## Ti5Ge2Bi (I4/mcm)
ML-r²SCAN results
plasma frequency: 2.2 eV

## Ca3PN (110) [Pm-3m]/MnF2 (101) [P42/mnm] interface
ML-r2SCAN+rVV10 with HSE06 band edges results
valence offset (film less substrate): 3.4 eV

## Sc2Sr3O5S (P4/mmm), interstitial Sr diffusion, ion charge: 2, path: the easiest
ML-r2SCAN on a learned potential's paths results
migration barrier: 0.4 eV

## Sb (R-3m), dilute Ta solute
ML-r2SCAN+rVV10 results
heat of solution from its element: 2.3 eV

## In0.5625Al0.4375As/Hg0.5625Zn0.4375Se heterojunction (substrate: InP(001))
ML-HSE06 + SOC results
remark: this method failed a lab check
hole barrier from the first layer into the second: 0.2 eV

## praseodymium cuprate (Pr2CuO4) (Cmce)
ML-r²SCAN results
electron effective mass: 1.5 m_e

## NaTaO3/NaSbO3 heterojunction (substrate: KNbO3(001))
an ML model of a dielectric-dependent hybrid + SOC results
remark: this method failed a lab check
electron barrier from the first layer into the second: -1.7 eV

## lanthanum gallate (LaGaO3) (P63cm), (11-20) face, from the bulk band edges
ML-HSE results
ionization potential: 6.5 eV

## BiSn3In3(010) (P-1)
ML-r2SCAN+rVV10 results
surface energy: 0.5 J/m2

## ZnBa2Si2O7 (C2/c), Al-for-Si substitution
ML-HSE results
remark: further charges may be stable
transition level above valence band (+1/0): 0.4 eV

## Zn5Te4S (Imm2), at 300 K
ML-r2SCAN+rVV10 results
isotopically pure lattice thermal conductivity: 10 W/(m K)

## Ba2CdP4WO16 (P21/c)
ML-r²SCAN results
formation energy: -2.6 eV/atom